Surrogate-model predictions

Compound  Space group  Case  Functional  Remark  Result
ZnO  P63mc  Br_O-V_O pair in the +1 charge state, wurtzite  surrogate r2SCAN  -  migration barrier 2.63 eV
monoclinic HfO2  -  Sc substituting for Hf immediately neighbouring an interstitial N atom  ML-predicted HSE06  shallow levels aren't counted  transition level above valence band (+2/+1) 1.41 eV
zinc-blende GaAs  -  1NN complex of Cu at an interstitial site with Ca occupying one Ga site  ML-estimated HSE06  -  binding energy at E_F = mid-gap 0.53 eV
wurtzite AlN  -  Fe_Al-Hf_Al pair  ML-predicted HSE06  -  fixed-charge binding energy (q = 0) 0.87 eV